Sc3MnMo (space group P63/m) | ML-r²SCAN | resistivity times mean free path 29 ×10⁻¹⁶ Ω m²
La4InFe3CuPd8 (space group C2/m) | ML-r²SCAN | resistivity times mean free path 31 ×10⁻¹⁶ Ω m²
La8Rh3Ga2 (space group C2/m) | ML-r²SCAN | resistivity times mean free path 33 ×10⁻¹⁶ Ω m²
PrNi2Al20 (space group Fd-3m) | ML-r²SCAN | resistivity times mean free path 18 ×10⁻¹⁶ Ω m²